CaRu on amorphous ZrO2 | ML-DFT (r2SCAN) (remark: a learned potential made the glass; this method failed a lab check) | EWF 3.57 eV
F16HfIn2Ta2 [R-3m] | ML-DD-r²SCANH with spin-orbit coupling | predicted band gap Eg 6.77 eV
GeRh2Y [P4/mbm] | ML-DFT (r2SCAN) | bulk resistivity at room temperature 34.0 micro-ohm cm
interface of potassium niobate with silver tantalate, pseudomorphic on KTaO3(001) | an ML model of a dielectric-dependent hybrid + spin-orbit coupling (remark: this method failed a lab check) | valence band discontinuity ΔEv (positive if higher in KNbO3) -0.43 eV